Machine-learning estimates for real and hypothetical materials

ML-DD-RSH-CAM predicts that La on Sr's site in Sr3Al3Ge2SbO14 in P321 (remark: further charges may be stable) has an E(+/0) - E_VBM of 6.65 eV. ML-DFT-HSE06 gives F at the O position (F_O) in Cu3AsO4 in P-3m1, trigonal (remark: further charges may be stable) an E(+/0) - E_VBM of 0.66 eV.